Machine-learning estimates, not calculations

## In (101) coating on rhenium diboride-type ReB₂ (101̄0)
ML-predicted r2SCAN+rVV10 results
remark: this method has passed no lab check, and failed one on pairs that react
work of separation: 2.5 J/m²

## Pm-3m MgAg(110) on F-43m ZnSe(110)
ML-predicted r2SCAN+rVV10 results
remark: this method failed a lab check: work of separation
work of separation: 0.9 J/m²

## P4/mbm Mo3B2(110) on R-3m CsICl2(10-11)
ML-predicted r2SCAN+rVV10 results
remark: this method failed a lab check: work of separation
work of separation: 2.5 J/m²

## hexagonal Nb₅N₆ (0001) deposited on D0a TaNi₃ (010)
ML-predicted r2SCAN+rVV10 results
work of separation: 3.4 J/m²

## CoAl (110) coating on rock salt-type SrO (110)
ML-predicted r2SCAN+rVV10 results
remark: this method failed a lab check: a work of adhesion's change between two substrates
work of separation: 1.3 J/m²

## α-ThSiO₄ (110) deposited on enargite-type Cu₃PSe₄ (110)
ML-predicted r2SCAN+rVV10 results
work of separation: 0.5 J/m²

## cubic Ir (111) deposited on orthorhombic Nb₅B₆ (010)
ML-predicted r2SCAN+rVV10 results
work of separation: 5.7 J/m²

## cubic CoSi (111) deposited on hexagonal K₃Sb (101̄0)
ML-predicted r2SCAN+rVV10 results
remark: this method failed a lab check: work of separation
work of separation: 1.4 J/m²

## perovskite CaSnO₃ (010) deposited on orthorhombic SrHfO₃ (010)
ML-predicted r2SCAN+rVV10 results
work of separation: 3.2 J/m²

## P41212 TeO2(100) on P-3m1 SnSe2(0001)
ML-predicted r2SCAN+rVV10 results
work of separation: 0.2 J/m²

## Fd-3m LiGa(110) on P-62m Pd2Si(11-21)
ML-predicted r2SCAN+rVV10 results
work of separation: 2.1 J/m²

## tetragonal TaMoN (001) deposited on orthorhombic BaCO₃ (001)
ML-predicted r2SCAN+rVV10 results
remark: this method failed a lab check: work of separation
work of separation: 0.8 J/m²

## P63/mmc Ta2GaC(0001) on P63/mmc WSe2(0001)
ML-predicted r2SCAN+rVV10 results
remark: this method failed a lab check: work of separation
work of separation: 1.2 J/m²

## P6222 NbGe2(0001) on R-3c GaF3(0001)
ML-predicted r2SCAN+rVV10 results
remark: this method failed a lab check: work of separation
work of separation: 1.6 J/m²

## cubic GaP (111)B deposited on cubic Si (111)
ML-predicted r2SCAN+rVV10 results
work of separation: 2.3 J/m²

## tetragonal Hf₃Si₂ (110) deposited on hexagonal Ti₃Se₄ (101̄0)
ML-predicted r2SCAN+rVV10 results
work of separation: 2.9 J/m²

## cubic BaSe (100) deposited on cubic HfPdSn (100)
ML-predicted r2SCAN+rVV10 results
work of separation: 1.4 J/m²

## hexagonal Co (0001) deposited on tetragonal CoGa₃ (001)
ML-predicted r2SCAN+rVV10 results
work of separation: 3.2 J/m²

## cubic NiAl (111) deposited on C15 ScNi₂ (111)
ML-predicted r2SCAN+rVV10 results
work of separation: 3.7 J/m²

## Tl (0001) coating on CrB-type VB (111)
ML-predicted r2SCAN+rVV10 results
remark: this method has passed no lab check, and failed one on pairs that react
work of separation: 1.6 J/m²

## P-3m1 Mg3Sb2(0001) on R-3m SrNiF6(11-20)
ML-predicted r2SCAN+rVV10 results
work of separation: 4 J/m²

## body-centered tetragonal In (001) deposited on tetragonal BiOF (001)
ML-predicted r2SCAN+rVV10 results
remark: this method failed a lab check: work of separation
work of separation: 0.4 J/m²

## orthorhombic ZrSi (111) deposited on tetragonal Nb₄O₅ (101)
ML-predicted r2SCAN+rVV10 results
work of separation: 2.5 J/m²

## Im-3m V(100) on Pmmn CuTe(001)
ML-predicted r2SCAN+rVV10 results
work of separation: 2.2 J/m²